Surrogate-model predictions

At the ML-estimated hybrid DFT (HSE06) level, the Te_As-Ta_Ga associate in GaAs shows a binding energy (positive if they attract) (Ta_Ga(+2) + Te_As(+1) → Ta_Ga–Te_As(+3)) of -0.75 eV.

According to ML-estimated DFT (r2SCAN), Te interstitial migration in θ-Al₂O₃ (C2/m) (+2 charge state) has a migration barrier of 0.83 eV.

At the ML-predicted hybrid DFT (HSE06) level, the Coᵢ-Cl_C associate in 4H-SiC (P6₃mc) shows a binding energy (positive if they attract) (Fermi level at mid-gap) of -0.07 eV.

At the ML-hybrid DFT (HSE06) level, the Zr_Sc-Ta_Sc associate in cubic Sc₂O₃ (remark: shallow levels aren't counted) shows a transition level below conduction band (+1/0) of 0.71 eV.

At the ML-estimated DFT (r2SCAN) level, O-vacancy-assisted migration of O-site S in wurtzite BeO (P6₃mc) (neutral) shows a migration barrier of 5 eV.

According to surrogate hybrid DFT (HSE06), As interstitial migration in ZnTe (-1 charge state) has a migration barrier of 0.63 eV.

At the ML-hybrid DFT (HSE06) level, the Liᵢ-Mo_Ga associate in monoclinic Ga₂O₃ shows a binding energy (positive if they attract) (Mo_Ga(+1) + Li_i(+1) → Mo_Ga–Li_i(+2)) of -0.35 eV.

According to ML-predicted DFT (r2SCAN), Fe interstitial migration in monoclinic HfO₂ (P2₁/c) (neutral) has a migration barrier of 2.31 eV.

At the ML-hybrid DFT (HSE06) level, the V_Si-Al_Si associate in zinc-blende Si₀.₅Ge₀.₅ (ordered arrangement of the alloy atoms) shows a binding energy (positive if they attract) (between neutral defects) of 0.55 eV.

According to ML-predicted hybrid DFT (HSE06), the Te_O-Sn_In associate in bixbyite In₂O₃ (Ia-3) (remark: shallow levels aren't counted) has a transition level above valence band (+3/+1) of 0.91 eV.

At the ML-predicted hybrid DFT (HSE06) level, the Crᵢ-Sn_C associate in diamond (C) shows a binding energy (positive if they attract) (Sn_C(0) + Cr_i(+2) → Sn_C–Cr_i(+2)) of 0.77 eV.

According to ML-predicted hybrid DFT (HSE06), the Cᵢ-Zn_Al associate in AlN has a binding energy (positive if they attract) (Zn_Al(-1) + C_i(+2) → Zn_Al–C_i(+1)) of 1.93 eV.

At the estimated DFT (r2SCAN) level, Al migration by the interstitial mechanism in Si2N2O (Cmc21) (orthorhombic, charge -1) shows a migration barrier of 1.41 eV.

According to ML-estimated hybrid DFT (HSE06), the Niᵢ-Mo_Zn associate in ZnO has a binding energy (positive if they attract) (Mo_Zn(+3) + Ni_i(+2) → Mo_Zn–Ni_i(+5)) of -2.52 eV.

At the ML-hybrid DFT (HSE06) level, the Fᵢ-Beᵢ associate in GaP (remark: shallow levels aren't counted) shows a transition level above valence band (+1/-1) of 1.7 eV.

According to ML-DFT (r2SCAN), S migration by the interstitial mechanism in SiO2 (P3221) (α-quartz, charge +2) has a migration barrier of 0.76 eV.

According to surrogate hybrid DFT (HSE06), the P_N-C_Si associate in beta-Si₃N₄ has a binding energy (positive if they attract) (C_Si(-2) + P_N(0) → C_Si–P_N(-2)) of 2.49 eV.

According to ML-predicted hybrid DFT (HSE06), the Ti_Zr-Li_Zr associate in m-ZrO₂ has a binding energy (positive if they attract) (Li_Zr(-3) + Ti_Zr(0) → Li_Zr–Ti_Zr(-3)) of 0.38 eV.

At the surrogate hybrid DFT (HSE06) level, the W_Hf-Mn_Hf associate in HfSiO₄ (I4₁/amd) shows a binding energy (positive if they attract) (Mn_Hf(-2) + W_Hf(-1) → Mn_Hf–W_Hf(-3)) of -0.15 eV.

At the estimated hybrid DFT (HSE06) level, the V_O-Ca_Ti associate in rutile TiO₂ shows a binding energy (positive if they attract) (between neutral defects) of 5.55 eV.

At the surrogate hybrid DFT (HSE06) level, C on La's site next to Ga on La's site in rhombohedral LaAlO3 (R-3c) (remark: shallow levels aren't counted) shows a transition level above valence band (+2/+1) of 0.47 eV.

At the ML-predicted hybrid DFT (HSE06) level, the Oᵢ-V_Ga associate in InGaZnO₄ (P2/m) (ordered arrangement of the alloy atoms) shows a binding energy (positive if they attract) (Fermi level at the conduction band's bottom) of 0.31 eV.

At the ML-estimated hybrid DFT (HSE06) level, the Ta_La-Si_La associate in A-La₂O₃ shows a binding energy (positive if they attract) (Si_La(+1) + Ta_La(0) → Si_La–Ta_La(+1)) of 0.55 eV.

According to ML-hybrid DFT (HSE06), C on O's site next to Ti on Ce's site in ceria (CeO2) (Fm-3m) has a binding energy (positive if they attract) (C_O(+6) + Ti_Ce(0) → C_O–Ti_Ce(+6)) of 1.55 eV.

According to ML-DFT (r2SCAN), He migration by the interstitial mechanism in CoSi2 (Fm-3m) (fluorite-type) has a migration barrier of 0.34 eV.

According to surrogate hybrid DFT (HSE06), I interstitial migration in rhombohedral YOF (R-3m) (+1 charge state) has a migration barrier of 1.35 eV.

According to ML-estimated hybrid DFT (HSE06), Ar interstitial migration in bixbyite Y₂O₃ (Ia-3) (neutral) has a migration barrier of 1.28 eV.

According to surrogate hybrid DFT (HSE06), the Lu_Mo-Ga_Mo associate in 2H-MoS₂ (P6₃/mmc) (remark: shallow levels aren't counted) has a transition level above valence band (-2/-3) of 0.97 eV.

At the ML-DFT (r2SCAN) level, B interstitial migration in GaSb (-1 charge state) shows a migration barrier of 0.71 eV.

According to estimated hybrid DFT (HSE06), C on O's site next to interstitial Na in tetragonal SrTiO3 (I4/mcm) has a binding energy (positive if they attract) (C_O(-2) + Na_i(+1) → C_O–Na_i(-1)) of 0.07 eV.

At the surrogate hybrid DFT (HSE06) level, the Feᵢ-P_Si associate in Si (remark: shallow levels aren't counted) shows a transition level below conduction band (+2/+1) of 0.86 eV.

According to ML-predicted hybrid DFT (HSE06), Se on O's site next to interstitial Li in MgO (Fm-3m) (remark: shallow levels aren't counted) has a transition level above valence band (+3/+2) of 0.44 eV.